These calculated values have been blurred a little, so none is exact.

[approximate HSE06] The binding energy Eb (positive if bound) for neutral defects for a defect pair of a S dopant on an O site and an O-site vacancy in beta-gallia (C2/m) is about -0.1 eV.
At the approximate HSE06 level, the binding energy Eb (positive if bound) for (Al_Y–Hf_Y)²⁺ formed from Al_Y¹⁺ + Hf_Y¹⁺ for Al on Y's site next to Hf on Y's site in cubic Y2O3 (Ia-3) is about -0.01 eV.
Note that the approximate HSE06 binding energy Eb (positive if bound) for (Be_Al–Ge_Al)⁰ formed from Be_Al¹⁻ + Ge_Al¹⁺ for a defect pair of a Be dopant on an Al site and a Ge dopant on an Al site in aluminium nitride is about 0.87 eV.
Here the conduction band discontinuity ΔEc (positive if higher in the film) for R-3m B(11-20) on Pm-3m ScF3(110) is given by approximate r²SCAN+rVV10 with HSE06 band edges as about 0.59 eV.
Estimated transition level (1+/1-) above Ev for a defect pair of Mg on a lattice site and the C self-interstitial in diamond (carbon) (remark: Mg_C–C_i(+1) has rearranged away from the named sites) (approximate HSE06): about 3.3 eV.
The approximate r2SCAN result for the lowest energy found at a separation of 5.37 Å relative to the nearest-neighbor pair (charge state +2) of a defect pair of a Hf dopant on an Al site and a Si dopant on an Al site in rhombohedral lanthanum aluminum oxide is about 0.27 eV.
With the approximate r²SCAN with HSE06 band edges functional, the n-type barrier height for Mo2B on GaN(000-1) (remark: this method failed its lab check) works out to about 0.6 eV.
